{"formula": "Sr2LaRePd6 intermetallic", "sg": "C2/m", "xc": "ML-r2SCAN", "saturation magnetic polarisation Js [T]": 0.017}
{"formula": "NbO2Br", "sg": "Pnma", "case": "(001) surface, from the bulk band edges", "xc": "ML-r2SCAN+rVV10", "conduction band minimum below the vacuum level [eV]": 5.71}
{"formula": "barium titanium ruthenium antimonide (BaTiRuSb2)", "sg": "P21", "xc": "ML-r2SCAN", "DOS at EF [per eV per atom]": 0.474}
{"formula": "AgNpO2(SO3)", "sg": "P21/c", "xc": "ML-r2SCAN", "energy of formation including the spin-orbit interaction [eV per atom]": -2.03}
{"formula": "MgAg4Zn8 intermetallic", "sg": "I4/mmm", "xc": "ML-r2SCAN", "interband imaginary permittivity ε″ at 1 eV": 63}
{"formula": "cobalt lanthanum niobium sulfide (CoLaNbS3)", "sg": "P21/m", "xc": "ML-r2SCAN", "λ × ρ0 [×10⁻¹⁶ Ω m²]": 107}
{"formula": "Lu4ZnFeNi4", "sg": "P4/mmm", "xc": "ML-r2SCAN", "optical reflectivity R at 450 nm [%]": 49.3}
{"formula": "TbOCl", "sg": "P4/nmm", "xc": "ML-r2SCAN", "F_vib(50 K) [meV/atom]": 45.9}
{"formula": "magnesium molybdenum rhodium boride (MgMo3Rh3B4)", "sg": "P-6m2", "xc": "ML-r2SCAN", "bulk modulus (K) [GPa]": 250}
{"formula": "amorphous Sb11In7Mg12S70", "xc": "ML-r2SCAN+rVV10", "remark": "a learned potential made the glass", "average distance between bonded atoms [Å]": 2.403}
{"formula": "MnCo4Si2Ni7", "sg": "R3m", "xc": "ML-r2SCAN", "C12 [GPa]": 149}
{"formula": "strontium calcium magnesium phosphide (SrCaMgP2)", "sg": "Cmc21", "xc": "ML-r2SCAN+rVV10 and r2SCAN", "maximum e33 over all directions [C/m²]": 0.78}